Machine-learning estimates, not calculations

At the surrogate hybrid DFT (HSE06) level, a vacancy of Hf next to interstitial K in HfZrO4 (Pc) (an ordered alloy) shows a binding energy (positive if they attract) (v_Hf(-2) + K_i(+1) → v_Hf–K_i(-1)) of 2.38 eV.
At the ML-estimated hybrid DFT (HSE06) level, the H_{i}-Ti_{Ge} complex in germanium shows a binding energy (positive if they attract) (Ti_Ge(0) + H_i(+1) → Ti_Ge–H_i(+1)) of 0.34 eV.
According to estimated hybrid DFT (HSE06), the F_{i}-S_{O} complex in baddeleyite (zirconia) has a binding energy (positive if they attract) (S_O(+2) + F_i(-1) → S_O–F_i(+1)) of 1.8 eV.
At the ML-estimated hybrid DFT (HSE06) level, the In_{Ga}-Be_{Ga} complex in gallium arsenide shows a binding energy (positive if they attract) (between neutral defects) of 0.02 eV.
At the ML-predicted hybrid DFT (HSE06) level, the Ta_{Al}-Ta_{Al} complex in aluminum arsenide shows a binding energy (positive if they attract) (Ta_Al(0) + Ta_Al(+1) → Ta_Al–Ta_Al(+1)) of 0.46 eV.
According to ML-hybrid DFT (HSE06), the Ni_{i}-In_{Ga} complex in gallium nitride has a binding energy (positive if they attract) (Fermi level at mid-gap) of 0.05 eV.
According to estimated hybrid DFT (HSE06), the Na_{i}-Nb_{Hf} complex in monoclinic hafnium oxide has a binding energy (positive if they attract) (Fermi level at the host's own trapped hole's level) of -0.08 eV.
According to estimated hybrid DFT (HSE06), Sb on W's site next to Ti on W's site in 2H-WSe2 (P63/mmc) has a binding energy (positive if they attract) (Fermi level at mid-gap) of -0.47 eV.